Surrogate-model predictions

The S-on-As substitution and one B atom in place of a host In atom on neighbouring sites in In0.5Ga0.5As, with In and Ga in alternate (001) planes (the real alloy is mostly random) was studied in surrogate HSE06, where its binding energy (attraction positive) for B_In(0) + S_As(+1) → B_In–S_As(+1) equals -0.21 eV.

A nearest-neighbor pair of phosphorus at a nitrogen site and lutetium replacing a gallium atom in wurtzite GaN (P63mc) was studied in estimated HSE06, where its binding energy in the neutral charge state equals -0.41 eV.

The Al_Zr-V_Hf pair in HfZrO4 (Pc) (an ordered alloy) was studied in estimated HSE06, where its energy gain upon Al_Zr(-1) + v_Hf(-2) → Al_Zr–v_Hf(-3) equals 0.49 eV.

Within surrogate HSE06, Nb in place of one Si atom next to substitutional S on the O sublattice in α-quartz SiO2 is found to have a pair binding energy for a Fermi level at the valence band's top of -0.16 eV.

A complex of the Mn-on-Al substitution and the Si-on-Al substitution at nearest-neighbour separation in wurtzite AlN was studied in ML-estimated HSE06, where its energy gain upon Mn_Al(+2) + Si_Al(+1) → Mn_Al–Si_Al(+3) equals -1.09 eV.

Within surrogate HSE06, the Ti_In substitutional defect and substitutional N on the O site on neighbouring sites in bixbyite In2O3 (Ia-3) is found to have an energy released by the reaction N_O(+4) + Ti_In(+1) → N_O–Ti_In(+5) of -1.03 eV.

Within estimated HSE06, selenium on the oxygen site next to a Cu_i interstitial in B4 ZnO is found to have a neutral binding energy of 0.26 eV.

Boron replacing a gallium atom paired with a Cl_O substitution in beta-Ga2O3 (C2/m) was studied in ML-predicted HSE06, where its binding energy for all-neutral constituents equals 0.84 eV.